Output of a DFT surrogate for materials that may not exist

ML-HSE06 + spin-orbit coupling run on Al0.125In0.875P/Ga0.6875In0.3125As heterojunction on GaAs(001) (remark: this method failed a lab check) finished: electron barrier from the first layer into the second = -0.32 eV